Estimated by a model fitted to DFT

ML-HSE06 predicts that interstitial Cr next to interstitial Li in wurtzite GaN has a binding energy associated with Cr_i(+3) + Li_i(+1) → Cr_i–Li_i(+4) of -1.13 eV. surrogate HSE06 gives substitutional Cd on the Hf sublattice next to an O interstitial in monoclinic HfO2 in P21/c a binding energy (positive if they attract) (Cd_Hf(0) + O_i(0) → Cd_Hf–O_i(0)) of 1.38 eV. ML-predicted HSE06 gives Nb replacing a Mo atom next to an extra, interstitial C atom in bulk 2H-MoS2 a binding energy evaluated at the valence band's top of 1.2 eV. ML-predicted HSE06 gives Ti substituting for Si immediately neighbouring the Ti_Si substitutional defect in 4H-SiC a binding energy (positive if they attract) (Ti_Si(0) + Ti_Si(0) → Ti_Si–Ti_Si(0)) of 0.11 eV. ML-predicted HSE06 gives a single H interstitial immediately neighbouring Ga substituting for O in zincite (ZnO) a binding energy at E_F = the valence band's top of -1.12 eV. ML-predicted HSE06 gives the nearest-neighbour pair of the Li_Si substitutional defect and the O vacancy in α-quartz SiO2 a Fermi-level-dependent binding energy at the conduction band's bottom of 0.83 eV. ML-HSE06 gives Ag at a Hf site next to a C interstitial in hafnon, HfSiO4 a complex binding energy for total charge -5 of -1.42 eV. surrogate HSE06 predicts that a single Sb atom replacing Sn with an interstitial Li atom as its nearest neighbour in rutile SnO2 has a neutral binding energy of -0.37 eV.